Estimated by a model fitted to DFT

ML-estimated HSE run on cubic diamond (carbon), P at a substitutional site neighboring Pt at a substitutional site (remark: shallow levels aren't counted) finished: E(0/−) - E_VBM = 2.99 eV
ML-estimated HSE run on rutile GeO2 in P42/mnm, F on O's site next to interstitial C (remark: shallow levels aren't counted) finished: E_CBM - E(+/−) = 0.16 eV